Hf8C4V (R-3m), (01-15) surface by ML-r²SCAN => surface energy 2.16 J/m2
trigonal Ta₈O₆N₃(2-1-14) slab (P-31m, #162) by ML-r²SCAN => surface energy 1.80 J/m2
monoclinic bismuth rhodium telluride BiRh₂Te₃ (Pc, #7) by ML-r²SCAN => bulk modulus 101 GPa
cubic Li₃Bi₃Te₂O₁₂ (Ia-3d, #230), temperature: 300 by ML-r²SCAN => mean lattice thermal conductivity with one isotope of each element at 300 K by the Boltzmann equation in r2SCAN 1.90 W/(m K)
monoclinic iron cobalt rhodium oxide FeCo₃Rh₄O₁₂ (P2/m, #10) by ML-HSE06 => estimated band gap 1.58 eV
cubic ordered Sr₀.₅Ba₀.₅Mg₂ (F-43m, #216) by ML-r²SCAN => shear modulus 15.1 GPa
Cs2Au2CdBi2 (P-1) by ML-r²SCAN => hole mass 0.98 m_e
La₀.₅Y₀.₅Al₀.₂₅Sc₀.₇₅O₃/La₀.₅Y₀.₅AlO₃ heterostructure (substrate: KTaO₃(001)) by an ML model of a dielectric-dependent hybrid with spin–orbit coupling (remark: this method failed a lab check) => electron barrier from the first layer into the second 0.09 eV
Gd/InGaAs₂(001) metal-semiconductor junction by ML-r²SCAN => interface energy -3.67 J/m²
trigonal manganese iron silicide Mn₂Fe₇Si₃(10-10) slab (P-3m1, #164) by ML-PBEsol => work function 4.63 eV
trigonal tantalum magnesium carbide TaMgC (P-3m1, #164) by ML-PBEsol => bulk modulus 125 GPa
Ba2Ta6O15(TeO3)2 (C2/m), (111) surface, from the bulk band edges by ML-HSE06 => ionization energy 8.06 eV
Ge/In0.125Al0.0625Ga0.8125As0.4375P0.5625 on In0.0625Al0.9375P(001) by ML-HSE06 with spin–orbit coupling (remark: this method failed a lab check) => hole barrier from the first layer into the second 0.94 eV
GaSe monolayer/Nb₂CS₂ interface by ML-r2SCAN+rVV10 with HSE06 band edges (remark: this method failed a lab check) => electron barrier 2.23 eV
monoclinic SmTiO₃Cl (C2/m, #12) by ML-r²SCAN => electronic permittivity 4.28
amorphous Ge19Sn20Si9Te52 by ML-r2SCAN with HSE06's shift (remark: a learned potential made the glass; this method failed a lab check) => estimated Tauc gap 0.54 eV
orthorhombic manganese iron vanadium oxide MnFeVO₅(021) slab (Pnma, #62) by ML-r²SCAN => surface energy 0.72 J/m2
rhombohedral hafnium bismuth phosphide Hf₂BiP (R3m, #160) by ML-r²SCAN => estimated band gap 0.00 eV
P-4m2 HgCdTe2(112) [zincblende (110)] on I4/mmm Sr2TiO4(001) by ML-r2SCAN+rVV10 with HSE06 band edges => valence offset (film less substrate) 1.63 eV
amorphous magnesium zirconium gallium oxide (Zr/(Mg+Zr+Ga) = 0.08, Ga/(Mg+Zr+Ga) = 0.06) by ML-r2SCAN with HSE06's shift (remark: a learned potential made the glass; this method failed a lab check) => estimated Tauc gap 4.48 eV
R-3m Bi(01-12) on Pnma Ni2Si(001) by ML-r2SCAN+rVV10 (remark: this method failed a lab check) => work of separation 1.78 J/m²
Sc4Nb4BiSe8O2 (R3), (10-14) surface by ML-r²SCAN => adsorption energy of O by r2SCAN -1.39 eV
monoclinic BaGe(PO₄)₂ (C2/m, #12), F_{O}, at the chemical potential limit most favorable to the defect by ML-r2SCAN with HSE06 band edges (remark: further charges may be stable) => formation energy with Fermi level in mid gap 0.77 eV
orthorhombic ordered Ga₀.₅Al₀.₅O (Ima2, #46) by ML-r2SCAN+rVV10 => bulk modulus 72 GPa
a-MgInPbOx (Mg:In:Pb = 44:35:21) by ML-r2SCAN+rVV10 (remark: a learned potential made the glass) => density 6.00 g/cm³
monoclinic Na₃Nd(BO₃)₂ (P2₁/c, #14) by ML-r2SCAN+rVV10 (remark: 4f levels left out) => estimated band gap 4.42 eV
high-temperature BaGeO₃(001)/tetragonal Fe₂B(101) interface by ML-r2SCAN+rVV10 (remark: this method failed a lab check) => work of separation 1.35 J/m²
Fd-3m TiW(110) [bcc (110)] on R-3m RbSmO2(10-14), fit 3 by ML-r2SCAN+rVV10 with HSE06 band edges (remark: this method failed a lab check; 4f levels left out) => electron barrier 0.78 eV
W–Si–B metallic glass (64 at.% W, 16 at.% Si and 20 at.% B) by ML-r²SCAN (remark: a learned potential made the glass) => density 15.26 g/cm³
monoclinic Ba₇In₂Te₆F₈(010) slab (C2/m, #12), from the bulk band edges by ML-HSE06 => ionization energy 4.30 eV
tetragonal Tb₂Cu₄Ag₃PtAu₁₂ (P4/mmm, #123) by ML-r²SCAN => energy of formation -0.29 eV/atom
orthorhombic diboron trioxide (B₂O₃) (Cmc2₁, #36), Cl_{O} by ML-HSE06 (remark: further charges may be stable) => transition level above valence band (+1/0) 6.78 eV